Estimated by a model fitted to DFT

[ML-predicted DFT-HSE06] α-Al2O3, (Hf(Al)–Na(i)) defect complex: pairing energy (energy cost of separating the pair) for Fermi energy at mid-gap = -0.3 eV
[ML-estimated DFT-HSE06] 2H-WSe2 (P6_3/mmc), (Al(W)–Li(i)) defect complex: pairing energy (energy cost of separating the pair) for (Al(W)-Li(i))^{0} formed from Al(W)^{-} + Li(i)^{+} = 0.53 eV
[ML-estimated DFT-HSE06] 4H-SiC (P6_3mc), complex of vanadium substituting for silicon and zinc substituting for silicon: pairing energy (energy cost of separating the pair) for (vanadium(Si)-Zn(Si))^{3-} formed from vanadium(Si)^{-} + Zn(Si)^{2-} = -0.86 eV
[ML-DFT-HSE06] hexagonal GaN, (F(N)–Ti(Ga)) defect complex: pairing energy (energy cost of separating the pair) for (F(N)-Ti(Ga))^{0} formed from F(N)^{0} + Ti(Ga)^{0} = 0.62 eV
[estimated DFT-HSE06] diamond cubic Si (Fd-3m), Pt on Si's site next to interstitial Fe: pairing energy (energy cost of separating the pair) for (Pt(Si)-Fe(i))^{+} formed from Pt(Si)^{0} + Fe(i)^{+} = 0.71 eV
[ML-predicted DFT-HSE06] monoclinic Ga2O3, (Ge(Ga)–Te(O)) defect complex: pairing energy (energy cost of separating the pair) for (Ge(Ga)-Te(O))^{3+} formed from Ge(Ga)^{+} + Te(O)^{2+} = -0.86 eV
[ML-estimated DFT-HSE06] bixbyite In2O3, (Al(In)–N(i)) defect complex: pairing energy (energy cost of separating the pair) for (Al(In)-N(i))^{0} formed from Al(In)^{0} + N(i)^{0} = 0.55 eV
[surrogate DFT-HSE06] baddeleyite-type HfO2, (V(Hf)–N(i)) defect complex: pairing energy (energy cost of separating the pair) for (V(Hf)-N(i))^{5-} formed from V(Hf)^{4-} + N(i)^{-} = -0.01 eV
[estimated DFT-HSE06] zinc-blende Si0.5Ge0.5 (F-43m), (Bi(Ge)–V(Si)) defect complex, an ordered alloy: pairing energy (energy cost of separating the pair) for neutral pair from neutral constituents = 2.01 eV
[estimated DFT-HSE06] monoclinic ZrO2, (Nb(Zr)–Be(i)) defect complex: pairing energy (energy cost of separating the pair) for (Nb(Zr)-Be(i))^{3+} formed from Nb(Zr)^{+} + Be(i)^{2+} = -0.2 eV
[ML-estimated DFT-HSE06] wurtzite AlN (P6_3mc), (Mn(Al)–S(N)) defect complex: pairing energy (energy cost of separating the pair) for (Mn(Al)-S(N))^{+} formed from Mn(Al)^{0} + S(N)^{+} = 0.52 eV
[ML-estimated DFT-HSE06] zinc-blende GaAs, (Cl(As)–In(Ga)) defect complex: pairing energy (energy cost of separating the pair) for neutral pair from neutral constituents = 0.42 eV